Surrogate-model predictions

1. c-BN, Mo-Cl pair (Mo(B)–Cl(N)): estimated HSE06 (remark: shallow levels aren't counted) (1−/0) thermodynamic transition level below the conduction band edge 0.44 eV
2. baddeleyite (O2Zr), Mn-C pair (Mn(i)–C(Zr)): ML-HSE06 (remark: shallow levels aren't counted) (5−/4−) thermodynamic transition level below the conduction band edge 0.02 eV
3. alpha-Al2O3 in R-3c, O-Na pair (O(i)–Na(i)): ML-predicted HSE06 (remark: shallow levels aren't counted) (1−/1+) thermodynamic transition level below the conduction band edge 4.38 eV
4. rutile SnO2 in P42/mnm, vacancy of Sn next to interstitial Mn: surrogate HSE06 (remark: shallow levels aren't counted) (2+/3+) thermodynamic transition level below the conduction band edge 2.08 eV
5. α-quartz O2Si, S-Be pair (S(O)–Be(Si)): ML-HSE06 (remark: shallow levels aren't counted) (1−/0) thermodynamic transition level below the conduction band edge 3.81 eV
6. zinc-blende SZn in F-43m, Li-In pair (Li(i)–In(Zn)): ML-predicted HSE06 (remark: shallow levels aren't counted) (0/2+) thermodynamic transition level below the conduction band edge 0.87 eV
7. GaN, vacancy-Ag pair (v(N)–Ag(Ga)): surrogate HSE06 (remark: shallow levels aren't counted) (1−/0) thermodynamic transition level below the conduction band edge 1.79 eV
8. MgO, N-Ba pair (N(O)–Ba(Mg)): estimated HSE06 (remark: shallow levels aren't counted) (1−/0) thermodynamic transition level below the conduction band edge 3.67 eV